# Approximate values from a learned model for known or invented materials

Formula; Space group; System; Method; Remark; Result
orthorhombic Hf3NbRu4; Pmmm, no. 47; -; ML-DFT (r2SCAN); -; Drude plasma frequency 4.2 eV
amorphous SiO2/HfO2 interface modified by an oxide layer of 75 at.% Tb and 25 at.% Nd on a cation basis; -; -; ML-DFT (r2SCAN); "a learned potential made the glass; this method failed a lab check; the HfO2 is largely crystalline"; threshold-voltage change (ΔV_TH) -0.46 V
cubic SrTe; Fm-3m, no. 225; lithium on the strontium site; ML-r²SCAN+rVV10 with HSE06 band edges; further charges may be stable; (0/−) CTL above the VBM 0.3 eV
Fm-3m Al(100) on Cmcm HfGe2(021); -; -; ML-r²SCAN+rVV10; this method failed a lab check; ideal work of separation (W_sep) 1.7 J m⁻²
cubic Ag3ReO4Se; P213, no. 198; Re/Ag site exchange, charge: 0; ML-DFT (r2SCAN); -; close anti-site pair energy 5.2 eV
hexagonal Gd3CoAlO7; P63, no. 173; -; ML-DFT (r2SCAN); -; m_h* 9 m₀
MoIr3 on AlSb (001); -; -; ML-r²SCAN with HSE06 band edges; this method failed a lab check; electron injection barrier 1.1 eV
tetragonal Ti3TaGe2; P4/mmm, no. 123; -; ML-DFT (r2SCAN); -; G 72 GPa